# Output of a DFT surrogate for known or invented materials

| Formula | Space group | Theory | Shear modulus [GPa] |
|---|---|---|---|
| rhombohedral Ir1 Ru1 Te2 Y4 | R-3m | ML-DFT (r2SCAN) | 38.0 |